Estimated by a model fitted to DFT

surrogate r2SCAN+rVV10 predicts that the YPt2(111)/TbMg(100) interface has a W_sep of 3.45 J m⁻².
surrogate r2SCAN+rVV10 predicts that the Ti2O3(0001)/TlBiTe2(0001) interface (remark: this method failed a lab check: work of separation) has a W_sep of 0.54 J m⁻².
surrogate r2SCAN+rVV10 gives the VIr3(100)/CaSe(100) interface (remark: this method failed a lab check: work of separation) a W_sep of 1.53 J m⁻².
surrogate r2SCAN+rVV10 predicts that the NbGe2(10-10)/Ca2SiO4(110) interface (remark: this method failed a lab check: work of separation) has a W_sep of 0.98 J m⁻².
surrogate r2SCAN+rVV10 predicts that P21/m NbSe3(001) on R-3 Mo3Te4(10-11) has a W_sep of 0.42 J m⁻².
surrogate r2SCAN+rVV10 predicts that the Li2Se(111)/MgO(100) interface has a W_sep of 0.49 J m⁻².
surrogate r2SCAN+rVV10 gives the TiAl(110)/TiB(001) interface a W_sep of 3.55 J m⁻².
surrogate r2SCAN+rVV10 predicts that the Bi3Se4(0001)/CuS(0001) interface has a W_sep of 0.57 J m⁻².